Approximate values from a learned model for possibly hypothetical materials (not calculations).

Task: estimate the ML-r²SCAN result for LaPaH<sub>2</sub>N<sub>3</sub> (Pnma).
Answer: bulk/shear modulus ratio 2.1

Task: estimate the ML-r²SCAN result for TaRh<sub>5</sub>Mn<sub>4</sub> (P4/mmm).
Answer: bulk/shear modulus ratio 2.2

Q: What does ML-r²SCAN give for La<sub>2</sub>Ag<sub>4</sub>GaSi (P-3m1)?
A: The bulk/shear modulus ratio is 3.4.

Task: estimate the ML-r²SCAN result for Sc4Rh2AuCu (R-3m).
Answer: bulk/shear modulus ratio 3.0

Task: estimate the ML-r²SCAN result for MgTiRuIr (F-43m).
Answer: bulk/shear modulus ratio 2.1

Q: What does ML-r2SCAN+U give for Cr<sub>2</sub>As<sub>5</sub>O<sub>16</sub> (P2/c)?
A: The bulk/shear modulus ratio is 1.4.

Task: estimate the ML-r²SCAN result for vanadium oxytrifluoride (P2<sub>1</sub>2<sub>1</sub>2<sub>1</sub>).
Answer: bulk/shear modulus ratio 1.18

Task: estimate the ML-r²SCAN result for Fe<sub>3</sub>O (P6<sub>3</sub>/mcm).
Answer: bulk/shear modulus ratio 3.1

Task: estimate the ML-r²SCAN result for YPd<sub>2</sub>Ga<sub>2</sub> (I4/mmm).
Answer: bulk/shear modulus ratio 5.3

Task: estimate the ML-r2SCAN+U result for Ca<sub>3</sub>MnGaFe<sub>2</sub>F<sub>17</sub> (C2/c).
Answer: bulk/shear modulus ratio 2.4

Q: What does ML-r2SCAN+U give for PdCrSn<sub>3</sub>(PO<sub>4</sub>)<sub>6</sub> (P1)?
A: The bulk/shear modulus ratio is 1.6.

Task: estimate the ML-r²SCAN result for La<sub>2</sub>Co<sub>2</sub>Sn (Cmmm).
Answer: bulk/shear modulus ratio 2.0

Q: What does ML-r²SCAN give for Mg<sub>2</sub>MnPd<sub>9</sub> (Amm2)?
A: The bulk/shear modulus ratio is 3.1.

Q: What does ML-r²SCAN give for Ca<sub>4</sub>In<sub>15</sub>NiAu<sub>4</sub> (Pm)?
A: The bulk/shear modulus ratio is 2.4.

Q: What does ML-r2SCAN+rVV10 give for CsGaBi (P63/mmc)?
A: The bulk/shear modulus ratio is 1.6.

Task: estimate the ML-r²SCAN result for Ba<sub>2</sub>Sr<sub>3</sub>Nb<sub>10</sub>O<sub>30</sub> (P1).
Answer: bulk/shear modulus ratio 2.1

Task: estimate the ML-r2SCAN+U result for Mg<sub>2</sub>TaAlO<sub>6</sub> (P2<sub>1</sub>/m).
Answer: bulk/shear modulus ratio 1.7

Q: What does ML-r2SCAN+rVV10 give for FrGa<sub>15</sub>SnAs<sub>13</sub>P<sub>3</sub> (C2/c)?
A: The bulk/shear modulus ratio is 1.6.

Task: estimate the ML-r²SCAN result for K<sub>2</sub>Ti(BrO<sub>3</sub>)<sub>6</sub> (R-3).
Answer: bulk/shear modulus ratio 1.3

Task: estimate the ML-r2SCAN+rVV10 result for W2AlSeS2 (P3m1).
Answer: bulk/shear modulus ratio 1.7

Task: estimate the ML-r²SCAN result for La<sub>3</sub>YP<sub>3</sub>Se (P6<sub>3</sub>/mmc).
Answer: bulk/shear modulus ratio 1.7

Q: What does ML-r²SCAN give for CaGeOTe<sub>2</sub> (C2/c)?
A: The bulk/shear modulus ratio is 2.0.

Q: What does ML-r2SCAN+rVV10 give for BaSr<sub>2</sub>Co<sub>3</sub>Si<sub>3</sub> (I-42d)?
A: The bulk/shear modulus ratio is 1.5.

Q: What does ML-r²SCAN give for LaYAuIn (P4mm)?
A: The bulk/shear modulus ratio is 2.8.